formula, space group, case, method, result
PdRuMnGe, #216, -, ML-DFT (r2SCAN), reflectance at the dip 43.1 %
TlGdMo2O8, P-3m1, at 300 K, ML-DFT (r2SCAN), frequency at 90% cumulative lattice thermal conductivity 245 cm⁻¹